Formula & Space group & System & Functional & Remark & Result \\
\hline
amorphous 92.3Y$_2$O$_3$-7.7HfO$_2$ (mol%) & - & - & ML-r²SCAN+rVV10 & a learned potential made the glass & formation energy -3.77 eV/atom \\
P63/mmc WS2(0001) on Fd-3m C(111), fit 2 & - & - & ML-r²SCAN+rVV10 with HSE06 band edges & - & valence offset (film less substrate) 1.23 eV \\
a-Ti$_{0.7}$Nb$_{0.3}$O$_{1.31}$N$_{0.56}$ gate dielectric on GaN & - & - & ML-r²SCAN with hybrid band edges & a learned potential made the glass; this method failed a lab check & electron barrier 0.09 eV \\
ordered ZnSe$_{0.8}$S$_{0.2}$ & R3m & single S ↔ Se site swap, charge: 0 & ML-r2SCAN meta-GGA & - & energy to exchange two nearby atoms -0.10 eV \\
In$_{0.25}$Al$_{0.75}$As$_{0.875}$Sb$_{0.125}$/InAlAs (In fraction 0.125) heterojunction (substrate: GaAs(001)) & - & - & ML-HSE06+SOC & this method failed a lab check & hole barrier from the first layer into the second 0.38 eV \\
Cs$_2$AuBi & P2$_1$/m & - & ML-HSE06 hybrid DFT & - & electronic permittivity 6.93 \\
Cr$_2$Au$_9$Al & P4/mmm & - & ML-r2SCAN meta-GGA & - & predicted band gap 0.00 eV \\
Y$_2$Co(SO$_4$)$_2$(TeO$_3$)$_2$ & P$\bar{1}$ & for T = 300 K & ML-r²SCAN+U & - & isotopically pure lattice thermal conductivity 1.59 W/(m K) \\
Ge2 Ni2 Tm1 & No. 139 & - & ML-GGA-PBEsol & - & bulk modulus 138 GPa \\
RhPCl$_2$ & P3m1 & - & ML-r²SCAN+rVV10 & - & mean lattice thermal conductivity with one isotope of each element at 300 K by the Boltzmann equation in r2SCAN 17.6 W/(m K) \\
Y$_8$Zr$_{14}$Si$_3$GeS$_{20}$ & P$\bar{6}$2m & - & ML-HSE06 hybrid DFT & - & predicted band gap 0.00 eV \\
Ga$_4$TiO$_8$ & C2/m & point defect $\mathrm{In_{i}}$ & an ML model of the study of a defect (r²SCAN, against HSE06's band edges) & further charges may be stable & defect's formation energy in mid-gap, under the growth that favours it -0.98 eV \\
AlGaN (Al fraction 0.3125)/InAlN (In fraction 0.25) heterojunction (substrate: ZnO(0001)) & - & - & ML-HSE06+SOC & this method failed a lab check & hole barrier from the first layer into the second 0.06 eV \\
Ir3In & Pm-3m & Ir and In on each other's sites, charge: 0 & ML-r2SCAN meta-GGA & - & energy to exchange two nearby atoms 0.80 eV \\
Li5Sr3Cd2 & Cmmm & - & ML-r²SCAN+rVV10 & - & formation energy -0.12 eV/atom \\
amorphous 60K$_2$O-40HfO$_2$ (mol%) & - & - & ML-r²SCAN+rVV10 & a learned potential made the glass & Young's modulus 35.3 GPa \\
RbCrIO$_6$ & C2 & - & ML-r2SCAN meta-GGA & - & predicted band gap 0.98 eV \\
Zr$_2$VSb & Ama2 & - & ML-r2SCAN meta-GGA & - & bulk modulus 111 GPa \\
Ge2SnO5 & Pmmn & (021) surface & ML-r2SCAN meta-GGA & - & ionization potential 5.96 eV \\
a-Sn$_{20}$S$_{31}$Te$_{24}$Se$_{25}$ & - & - & ML-r²SCAN with HSE06's shift & a learned potential made the glass; this method failed a lab check & predicted Tauc gap 0.91 eV \\
STGS (Sr$_3$Ga$_3$TaSi$_2$O$_{14}$) & P321 & (12$\bar{3}$1) surface plane & ML-r2SCAN meta-GGA & - & surface energy 1.21 J/m2 \\
InGaSb (In fraction 0.0625)/AlGaSb (Al fraction 0.125) heterojunction (substrate: GaSb(110)) & - & - & ML-HSE06+SOC & this method failed a lab check & electron barrier from the first layer into the second 0.13 eV \\
B4 Mn4 Y1 & No. 229 & - & ML-r2SCAN meta-GGA & - & plasma frequency 2.64 eV \\
GeTeO$_3$ & P4$_1$ & temperature: 300 & ML-r2SCAN meta-GGA & - & mean lattice thermal conductivity with one isotope of each element at 300 K by the Boltzmann equation in r2SCAN 1.20 W/(m K) \\
Bi(0001) in contact with LaInO$_3$(010) & - & - & ML-r²SCAN+rVV10 with HSE06 band edges & - & electron barrier 1.57 eV \\
CaYPt$_4$Si$_4$(111) & P4mm & - & ML-r2SCAN meta-GGA & - & work function 4.17 eV \\
Cd2BeTe3 & Cc & (22-1) surface & ML-r²SCAN+rVV10 & - & ionization potential 5.53 eV \\
DyBa(SO4)(OH)3 & Pnma & - & ML-r²SCAN+U & without LO-TO splitting & highest zone-center phonon 3704 cm-1 \\
Cs$_4$Na$_2$AlFeH$_{12}$ & P$\bar{1}$ & - & ML-r2SCAN meta-GGA & - & formation energy -0.24 eV/atom \\
BeIn4S7 & C2 & - & ML-DD-RSH-CAM with spin-orbit coupling & - & predicted band gap 2.92 eV \\
LiHfCuPdO$_6$ & C2/m & for T = 300 K & ML-r²SCAN+U & - & isotopically pure lattice thermal conductivity 7.1 W/(m K) \\
amorphous Sc62Al34Y4 oxynitride with 29% N & - & - & ML-r2SCAN meta-GGA & a learned potential made the glass & predicted gap with tail states 2.99 eV \\